Machine-learning estimates, not calculations

Compound  Symmetry  System  Functional  Remark  Result
monoclinic HfO2  P21/c  interstitial Cr next to interstitial vanadium (V, which isn't a vacancy)  ML-predicted HSE  shallow levels aren't counted  (+4/+5) level relative to the valence band maximum 2.02 eV
baddeleyite (ZrO2)  -  one Li atom in an interstitial position in the first coordination shell of one S atom in place of a host O atom  ML-HSE06  shallow levels aren't counted  thermodynamic +1/0 level above the valence band 4.94 eV
4H-SiC  -  F occupying one C site in the first coordination shell of F occupying one C site  ML-predicted HSE06  shallow levels aren't counted  transition level above valence band (+2/0) 2.15 eV
wurtzite AlN  P63mc  arsenic replacing a nitrogen atom next to a vacant aluminum site  ML-HSE06  shallow levels aren't counted  transition level above valence band (+3/+2) 1.22 eV
alpha-Al2O3  R-3c  nearest-neighbour configuration of interstitial Li and B at a site normally held by Al  estimated HSE06  shallow levels aren't counted  thermodynamic +2/+1 level above the valence band 0.5 eV
bixbyite In2O3  -  arsenic on the oxygen site next to germanium replacing an indium atom  ML-predicted HSE06  shallow levels aren't counted  location of ε(+6/+4) above the valence band edge 0.78 eV
MgO  Fm-3m  P on O's site next to Sc on Mg's site  ML-HSE06  shallow levels aren't counted  transition level above valence band (+1/0) 2.2 eV
HfZrO4  Pc  one Fe atom in place of a host Hf atom and the O interstitial side by side, an ordered alloy  ML-predicted HSE06  shallow levels aren't counted  transition level above valence band (-4/-6) 5.43 eV
2H-WS2  P63/mmc  Y at a site normally held by W paired with one In atom in place of a host W atom at nearest-neighbour distance  surrogate HSE06  shallow levels aren't counted  -1/-2 charge-state transition energy above the VBM 0.69 eV
wurtzite ZnO  -  nearest-neighbor pair of a Sc_Zn substitution and a C_O substitution  ML-estimated HSE06  shallow levels aren't counted  ε(+3/+2) − E_V 0.28 eV
c-boron nitride  -  substitutional C on the N site next to an interstitial vanadium atom  estimated DFT-HSE06  shallow levels aren't counted  transition level above valence band (+2/+1) 2.23 eV
rutile GeO2  -  Mn at an interstitial site next to one Sb atom in place of a host Ge atom  ML-estimated HSE06  shallow levels aren't counted  +3/+2 level relative to the VBM 1.9 eV
diamond cubic Si  -  Fe interstitial beside a Bi_Si substitution  surrogate HSE06  shallow levels aren't counted  energy of the +1/0 transition above the valence band top 1.05 eV
low quartz (SiO2)  -  Sr atom occupying a Si site beside substitutional P on the Si sublattice  ML-HSE06  shallow levels aren't counted  ε(0/-1) above the valence band maximum 2.46 eV
hexagonal La2O3  -  single Fe interstitial in the first coordination shell of a single Al atom replacing La  surrogate HSE06  shallow levels aren't counted  -1/-2 thermodynamic level (from VBM) 5.08 eV
cubic Y2O3  Ia-3  As at an O site paired with an extra, interstitial Cu atom  estimated HSE06  shallow levels aren't counted  transition level for +2/+1 relative to the VBM 2.1 eV
tetragonal SrTiO3  -  Se_O-N_i pair  ML-estimated HSE06  shallow levels aren't counted  transition level above valence band (+8/+7) 0.37 eV
bulk 2H-MoS2  -  Ca_Mo-Sr_Mo pair  estimated HSE06  shallow levels aren't counted  thermodynamic 0/-1 level above the valence band 0.57 eV